We used a machine-learned model to estimate what the named method would give for every value below; these are not calculations or measurements. Some random noise has been added.

Density functional theory with estimated HSE06 puts the neutral binding energy (referenced to the two isolated neutral defects, positive if pairing is favoured) for an added Al atom on top of the layer adjacent to an added S atom on top of the layer in monolayer WS2 at 3.0 eV.
In the case of CdTe (F-43m) with C substituting for Te sitting right next to Br on the Te sublattice, the neutral-pair binding energy (positive when the pair is more stable than its separate neutral parts) from estimated HSE06 is about 1.33 eV.
The estimated HSE06 data give the defect-pair binding energy for a single Ta interstitial next to one Zr atom in place of a host B atom in zinc-blende BAs (remark: all defects neutral) as 2.5 eV.
Entry for a complex of Ti occupying one Sn site and one Pt atom in an interstitial position at nearest-neighbour separation in litharge-type SnO: estimated HSE06 defect-pair binding energy (all species neutral, positive for attraction) = 1.6 eV.
The value we adopt for the estimated HSE06 neutral-pair binding energy of Ga at a site normally held by Zn and substitutional Be on the Zn site side by side in ZnTe is 0.54 eV.
Turning to the Sc_i defect and the Bi-on-In substitution on neighbouring sites in In0.5Ga0.5As, with In and Ga in alternate (001) planes (the real alloy is mostly random), the estimated HSE06 binding energy (energy released when two neutral defects form a neutral pair) amounts to 0.5 eV.
For the pair stabilization energy (energy saved by combining two neutral defects into a neutral complex) for substitutional F on the O site and the Ba_Be substitutional defect in adjacent positions in the BeO (P63mc) lattice, the estimated HSE06 value is about 1.2 eV.
The estimated HSE06 number for the neutral complex binding energy of the Ru interstitial as a nearest neighbour of an interstitial vanadium atom in TiO2 (P42/mnm) is about -0.7 eV.
Next is the nearest-neighbour pair of La on the Ga sublattice and Bi on the Ga sublattice in zinc-blende GaAs (remark: all defects neutral), where estimated HSE06 puts the pair binding energy at 1.1 eV.
Q: What is the estimated HSE06 neutral complex binding energy for the 1NN complex of Na at an interstitial site with Na at an interstitial site in wurtzite BeO? A: about 1.9 eV.
Going by estimated HSE06, the pairing energy (isolated neutral defects minus neutral pair, positive if bound) for one Nb atom in place of a host Si atom next to the F interstitial in 4H-SiC should be about 3.12 eV.
Within the estimated HSE06 approximation, the binding energy (cost of moving the two defects far apart, all species neutral) for a defect pair in monolayer WS2 with Br substituting for S next to Br at a site normally held by S takes the value about 0.8 eV.
When substitutional Cl on the N site next to an extra S atom between lattice sites in bulk hexagonal BN is treated with estimated HSE06, the neutral complex binding energy is 7.4 eV.
The predicted neutral-state binding energy for the 1NN complex of a single Ta interstitial with Co at an interstitial site in zinc-blende CdTe, using estimated HSE06, is about 3.0 eV.
In this work, the binding energy (separated minus paired, all defects neutral) for an added H atom on top of the layer and a single Pt adatom in adjacent positions in the monolayer MoS2 lattice at the estimated HSE06 level is 2.8 eV.
Estimated HSE06 neutral-pair binding energy for a vacancy on the B sublattice in the first coordination shell of the Bi_B substitutional defect in cubic BN: 6.5 eV.
